Machine-learning estimates, not calculations

Task: estimate the ML-estimated r2SCAN+rVV10 result for rhombohedral PdCoO<sub>2</sub>(0001) on rhombohedral CuAlO<sub>2</sub>(11-20) (remark: this method failed a lab check: work of separation).
Answer: interfacial work of separation 2.26 J m⁻²

Q: What does ML-estimated r2SCAN+rVV10 give for α-BaCu<sub>2</sub>S<sub>2</sub>(100) on tetragonal AgGaS<sub>2</sub>(110)?
A: The interfacial work of separation is 1.09 J m⁻².

Q: What does ML-estimated r2SCAN+rVV10 give for Pn-3m Ag2O(110) on Pnma LaLuO3(100)?
A: The interfacial work of separation is 1.47 J m⁻².

Task: estimate the ML-estimated r2SCAN+rVV10 result for hexagonal Ta<sub>2</sub>GaC(0001) on trigonal TiTe<sub>2</sub>(0001).
Answer: interfacial work of separation 1.83 J m⁻²

Task: estimate the ML-estimated r2SCAN+rVV10 result for perovskite CaSnO<sub>3</sub>(001) on tetragonal CuInSe<sub>2</sub>(110).
Answer: interfacial work of separation 1.17 J m⁻²

Q: What does ML-estimated r2SCAN+rVV10 give for Pm-3n Nb3Sn(100) on P4/mbm Nb3Si2(100)?
A: The interfacial work of separation is 3.96 J m⁻².

Task: estimate the ML-estimated r2SCAN+rVV10 result for hexagonal TiB<sub>2</sub>(0001) on cuprite Cu<sub>2</sub>O(111) (remark: this method failed a lab check: work of separation).
Answer: interfacial work of separation 4.01 J m⁻²

Q: What does ML-estimated r2SCAN+rVV10 give for cubic LaPd<sub>3</sub>(111) on hexagonal Zn(0001)?
A: The interfacial work of separation is 2.09 J m⁻².

Q: What does ML-estimated r2SCAN+rVV10 give for hexagonal Hf<sub>5</sub>Al<sub>3</sub>N(10-10) on perovskite CaSnO<sub>3</sub>(001) (remark: this method failed a lab check: work of separation)?
A: The interfacial work of separation is 3.46 J m⁻².

Task: estimate the ML-estimated r2SCAN+rVV10 result for cubic ThN(110) on hexagonal NiSb(10-11).
Answer: interfacial work of separation 2.74 J m⁻²

Q: What does ML-estimated r2SCAN+rVV10 give for monoclinic Ni<sub>3</sub>Sn<sub>4</sub>(001) on cubic LaMg<sub>2</sub>(100)?
A: The interfacial work of separation is 2.11 J m⁻².